Surrogate-model predictions

We ran surrogate r²SCAN+rVV10 on BaTe3(101) covered by Ta2N(0001) (remark: this method failed a lab check: work of separation) and found that its work of separation W_sep is 2.9 J m⁻².
We ran surrogate r²SCAN+rVV10 on TiSi2(111) [Fddd] covered by PdHg(101) and found that its work of separation W_sep is 2.1 J m⁻².
When P6/mmm LaZn5(0001) on Fm-3m DyH2(110) is calculated with surrogate r²SCAN+rVV10, the work of separation W_sep is 1.7 J m⁻².
We ran surrogate r²SCAN+rVV10 on Fm-3m Ag(100) on Cmcm BaPdS2(010) (remark: this method failed a lab check: work of separation) and found that its work of separation W_sep is 0.9 J m⁻².
When I4/mcm AgAuF4(110) on I-42d MgSiAs2(110) is calculated with surrogate r²SCAN+rVV10, the work of separation W_sep is 1.1 J m⁻².
We ran surrogate r²SCAN+rVV10 on Im-3m Na(100) on R-3m Y2C(10-14) and found that its work of separation W_sep is 0.7 J m⁻².
When WSi2(001) covered by Co2Si(101) is calculated with surrogate r²SCAN+rVV10, the work of separation W_sep is 4.8 J m⁻².
We ran surrogate r²SCAN+rVV10 on Pm-3m BaMoO3(111) on Pnma LaRhO3(110) (remark: this method failed a lab check: work of separation) and found that its work of separation W_sep is 4 J m⁻².
We ran surrogate r²SCAN+rVV10 on B6O(01-12) covered by Nb3Te(110) (remark: this method failed a lab check: work of separation) and found that its work of separation W_sep is 4.1 J m⁻².
We ran surrogate r²SCAN+rVV10 on Pm-3m ErMg(111) on Fd-3m LuIr2(111) and found that its work of separation W_sep is 4.6 J m⁻².
We ran surrogate r²SCAN+rVV10 on NaHF2(11-20) covered by ZrH2(101) (remark: this method failed a lab check: work of separation) and found that its work of separation W_sep is 0.6 J m⁻².
When hexagonal GaN(10-10) covered by WP2(021) is calculated with surrogate r²SCAN+rVV10 (remark: this method failed a lab check: work of separation), the work of separation W_sep is 1.8 J m⁻².
We ran surrogate r²SCAN+rVV10 on Pm-3m HoRh(110) on Pm-3m MgAg(100) and found that its work of separation W_sep is 2.1 J m⁻².
We ran surrogate r²SCAN+rVV10 on NbB(111) covered by ZrGe(001) and found that its work of separation W_sep is 3.1 J m⁻².
When P63/mmc Er(10-10) on R-3m PdCoO2(01-15) is calculated with surrogate r²SCAN+rVV10, the work of separation W_sep is 4.8 J m⁻².
We ran surrogate r²SCAN+rVV10 on Fm-3m Cu(100) on Cmc21 Bi2SiO5(110) (remark: this method failed a lab check: work of separation) and found that its work of separation W_sep is 1.1 J m⁻².
When P63mc MgTe(11-20) on Cmc21 Rb2S3(010) is calculated with surrogate r²SCAN+rVV10, the work of separation W_sep is 0.5 J m⁻².
We ran surrogate r²SCAN+rVV10 on P6/mmm YCu5(10-10) on P63mc CuI(10-10) (remark: this method failed a lab check: work of separation) and found that its work of separation W_sep is 1.3 J m⁻².
We ran surrogate r²SCAN+rVV10 on Pnma Cr3C2(001) on P63/mmc CuAlO2(10-10) (remark: this method failed a lab check: work of separation) and found that its work of separation W_sep is 1.6 J m⁻².
When OsP2(101) covered by Cu(100) is calculated with surrogate r²SCAN+rVV10 (remark: this method failed a lab check: work of separation), the work of separation W_sep is 2.9 J m⁻².
When Pm-3m LaCd(110) on P-421c Pd4Se(110) is calculated with surrogate r²SCAN+rVV10, the work of separation W_sep is 3.6 J m⁻².
We ran surrogate r²SCAN+rVV10 on HfN(100) covered by Ti5Se4(110) and found that its work of separation W_sep is 1.2 J m⁻².
When YScO3(100) covered by Ca3WO6(010) is calculated with surrogate r²SCAN+rVV10, the work of separation W_sep is 2.9 J m⁻².
When CsO(011) covered by Ir(111) is calculated with surrogate r²SCAN+rVV10 (remark: this method failed a lab check: work of separation), the work of separation W_sep is 0.7 J m⁻².